Estimates, from a fitted model

Columns: ML-estimated thermal conductivity [W/m·K]; ML-estimated ΔH_f [eV/atom]
Sr₃Lu₂O₅Br₂: 2.15 -3.3
trigonal HfS₁.₃Te₀.₇ (P3̄m1, No. 164): 3.28 -1.5
Cs₉SrSb₆Br₂₉: 0.283 -1.4
NiAs3: 16.2 -0.19
Ce0.06Nd0.94: 8.8 -0.04
orthorhombic KEu(TeO₃)₂ (Pnma, No. 62): 1.81 -2.0
Li₂H₅C₆SClO₅: 1.88 -0.77
orthorhombic ZnSbS (Pbca, No. 61): 2.76 -0.45
Zn₀.₈₃₁₆Cd₀.₀₀₈₄Be₀.₀₄Mg₀.₁₂Se: 3.57 -0.9
Li2Bi4W2O13: 1.39 -1.8
Ho2ScP3: 7.7 -1.7
Ta2P: 14.5 -0.76
Tl₃LiTe₂: 0.50 -0.46
GdHf₂Mg₄B₇O₂₀: 4.83 -3.2
CrTaSe₃: 1.86 -0.8
Ca₆HgS₄Se₃: 1.54 -2.0
GaSbSe₃: 0.98 -0.48
BaMn₃S₄: 1.75 -1.4
V3NiSe6: 2.22 -0.77
Eu₀.₀₂Yb₀.₉₈PO₄: 5.2 -3.3
Sn₀.₂Te₀.₃Pb₀.₇Se₀.₈: 0.69 -0.43
MgSb0.92Ga0.08Se3: 0.85 -0.69
Mn₃Si₁.₉Ge₀.₁Te₆: 1.55 -0.37
Ca3GaSb3: 1.48 -0.9